Machine-learning estimates, not calculations

{"formula": "crystalline InGaZnO4, with Ga and Zn ordered in rows", "case": "Be in place of one Zn atom paired with a Zn_Ga substitution", "xc": "ML-HSE06", "remark": "shallow levels aren't counted", "transition level below conduction band (0/-1) [eV]": 2.18}
{"formula": "α-Al2O3", "case": "Sb_Al substitutional defect and the La_Al substitutional defect on neighbouring sites", "xc": "ML-HSE06", "binding energy (positive if they attract) (La_Al(0) + Sb_Al(-2) → La_Al–Sb_Al(-2)) [eV]": 0.64}